Values estimated by a neural network

ML-PBEsol run on CaScO2 (Fd-3m) finished: intrinsic resistivity at 300 K = 19.6 uOhm cm
an ML model of a learned potential run on amorphous Si0.76Ta0.18Y0.06Ox finished: density = 3.23 g/cm^3
ML-r2SCAN run on LaSiF (Cmcm) finished: ωp = 2.12 eV
ML-r2SCAN run on Sr4HfZrO8 (Cmmm), at 300 K finished: lattice thermal conductivity κl in the absence of isotopic disorder = 2.48 W/(m·K)
ML-HSE06 run on CaMg(CO3)2 (R-3), Co on Mg's site (remark: further charges may be stable) finished: donor level (1+/0) above Ev = 1.28 eV
ML-HSE06 on a learned potential's paths run on Cs3Ba4(CO3)3F5 (P63mc), fluorine vacancy hopping, ion charge: -1, path: the easiest finished: migration energy = 0.57 eV
ML-r2SCAN+rVV10 with HSE06 band edges run on NiSi64 (R-3m), Ni vacancy (remark: further charges may be stable) finished: acceptor level (0/1-) above Ev = 0.43 eV
ML-r2SCAN run on BaMgGe (Pnma) (remark: without LO-TO splitting) finished: highest Γ-point phonon frequency = 234 1/cm
ML-r2SCAN+rVV10 run on amorphous InBiOx (In:Bi = 59:41) (remark: a learned potential made the glass) finished: energy of formation = -1.60 eV atom⁻¹
ML-r2SCAN with HSE06's shift run on amorphous Zn0.51Al0.37W0.12O1.43 (remark: a learned potential made the glass; this method failed a lab check) finished: predicted Tauc bandgap Eg = 4.01 eV
ML-r2SCAN run on CuInZrTe2S (Cmcm) finished: shear modulus = 23.7 GPa
an ML model of a dielectric-dependent hybrid+SOC run on SrTi0.5Zr0.5O3–Ba0.5Sr0.5Hf0.25Ti0.75O3 heterointerface (substrate: SrSnO3(001)) (remark: this method failed a lab check) finished: Ev(SrZr0.5Ti0.5O3) - Ev(Ba0.5Sr0.5Hf0.25Ti0.75O3) = -0.34 eV
ML-r2SCAN+rVV10 run on PbSnSe3 (Pnma), (010) facet finished: ionization energy = 5.25 eV
ML-r2SCAN+rVV10 run on Li3Sn4SbTeS7 (P-1) finished: conduction-band effective mass = 0.39 mₑ
ML-r2SCAN with HSE06 band edges run on Ba2MgSi2O7 (C2/c), La_Ba center, in the growth regime where the defect forms most readily (remark: further charges may be stable) finished: ΔHf (EF = E_VBM + Eg/2) = -0.89 eV
ML-HSE06 run on CaGa2S4 (Fddd), S vacancy (remark: further charges may be stable) finished: acceptor level (0/1-) above Ev = 3.13 eV
ML-r2SCAN+rVV10 with HSE06 band edges run on I4/mmm TiAl3(101) on Pnma MoO3(100) (remark: this method failed a lab check) finished: ΦBn = 0.16 eV
ML-r2SCAN+rVV10 run on BaSnO3 (100) (Pm-3m) covered by Si3N4 (10-10) (P63/m) (remark: this method failed a lab check) finished: work of interfacial separation = 2.53 J/m²
ML-DD-RSH-CAM run on Li2AlBS4 (I-4), Va_S center (remark: further charges may be stable) finished: acceptor level (0/1-) above Ev = 4.38 eV
ML-RPBE run on Pd3Ge2 (Cmcm), (130) facet finished: O adsorption energy (RPBE) = 0.99 eV
ML-HSE06 run on Pb2CdZnSe4 (I-42m) finished: ΔEf = -0.59 eV atom⁻¹
ML-r2SCAN run on La2Bi3S5O20F5 (Pnma) finished: ΔEf = -2.13 eV atom⁻¹
ML-HSE06 run on CuHfSnO5 (P21) finished: predicted energy band gap = 3.49 eV
ML-HSE06 run on SrSmGaO4 (Pna21), Si_Ga center (remark: further charges may be stable; 4f levels left out) finished: donor level (1+/0) above Ev = 5.20 eV